Estimates, from a fitted model

ML-estimated band-gap energy [eV]
TlO₄NCl₄ 3.24
Mg₀.₀₈Zn₀.₉₂GeGaN₃ 3.12
BaNd₀.₉₇La₀.₀₃ScO₄ 4.98
KBeAlP2O8 7.77
Ba₀.₉Sr₀.₁NaF₃ 9.92
Mn₂Te₃S₀.₁₅O₇.₈₅ 3.36
Cs₀.₅K₁.₅O 2.53
Ba₀.₉₄Sr₀.₀₆MnO₃ 2.39
Tl₆PS₅Cl 2.04
Zr2SN1.8P0.2 2.52
AgLaO2 (Fm-3m) 3.61
RbEuGeS4 1.74
Ti₃N₄ 0.89
Mg0.2Cd0.8S 2.86
CaCdGe4(SN)4 2.83
Ir0.134Dy0.536Se2 0.89
GdTa₂BiO₈ 3.70
Na₂HgSnS₄ 2.37
In₀.₉₉Ga₀.₀₁Ag₁.₇₅Bi₅.₇₅S₁₁ 1.02
Ga0.26TePb0.74 0.43
Cu0.99Mg0.01O 1.44
Rb₃Sb₀.₂₅As₀.₇₅ 0.74
Rb₃Tl₂Cl₅ 4.40
Rb₂.₈₂Cs₀.₁₈AlP₂ 1.63